Neural-network predictions for real and hypothetical materials (not first-principles results):

Compound, Space group, Method, Result
Mg₃B₆C₈, No. 173, ML-r2SCANh, ρ_calc 2.34 g/cm³
Y6BiTe5, C2/m, ML-r2SCAN+rVV10, wavelength at the reflectance minimum 613 nm